Ca3SrO | ML-estimated work function | 2.9 electron volts